# Predictions of a model fitted to DFT for materials that may not exist (not first-principles results)

We ran ML-r2SCAN on NbNa₄Te₃O₃F₂₁ (P1) and found that its magnetic moment is 0.00 μB per atom.
We ran ML-r2SCAN on Al₂Au₂CoMnTi₂ (P4̄m2) and found that its smallest intraband plasma frequency is 3.0 eV.